Task: estimate the ML-r²SCAN+rVV10 result for Ru7B3(11-20)/Sr3Ti2O7(001) (remark: this method failed a lab check).
Answer: work of separation 1.6 J/m²

Task: estimate the ML-r²SCAN+rVV10 result for ZnP2(001)/rhombohedral Al2O3(0001), lattice match 2 (remark: this method failed a lab check).
Answer: work of separation 1.0 J/m²

Task: estimate the ML-r²SCAN+rVV10 result for LuNbO4(22-1)/hexagonal ZnS(10-10) [4H polytype] (remark: this method failed a lab check).
Answer: work of separation 0.9 J/m²

Q: What does ML-r²SCAN+rVV10 give for Ni3N(10-11)/ZnPdF6(01-12) (remark: this method failed a lab check)?
A: The work of separation is 2.4 J/m².

Q: What does ML-r²SCAN+rVV10 give for LaNi2(111)/Ba2ZnN2(001) (remark: this method failed a lab check)?
A: The work of separation is 1.7 J/m².

Task: estimate the ML-r²SCAN+rVV10 result for tetragonal GeO2(100)/BaSb2O6(11-20) (remark: this method failed a lab check).
Answer: work of separation 1.2 J/m²

Task: estimate the ML-r²SCAN+rVV10 result for R-3c CaCO3(10-14) on P4/nmm ThOTe(001) (remark: this method failed a lab check).
Answer: work of separation 0.3 J/m²

Task: estimate the ML-r²SCAN+rVV10 result for ScAl3C3(10-14)/AlGa3N4(010) [wurtzite (11-20)] (remark: this method failed a lab check).
Answer: work of separation 2.3 J/m²

Task: estimate the ML-r²SCAN+rVV10 result for Pnma LaLuO3(100) on F-43m LuNiSb(110) (remark: this method failed a lab check).
Answer: work of separation 1.9 J/m²

Q: What does ML-r²SCAN+rVV10 give for Pm-3m RbHgF3(110) on P-62m Pd2Si(11-21) (remark: this method failed a lab check)?
A: The work of separation is 1.6 J/m².

Task: estimate the ML-r²SCAN+rVV10 result for WN(10-10)/GeSb2Te4(0001) (remark: this method failed a lab check).
Answer: work of separation 0.4 J/m²

Q: What does ML-r²SCAN+rVV10 give for AgCl(110)/InSb(110) (remark: this method failed a lab check)?
A: The work of separation is 0.8 J/m².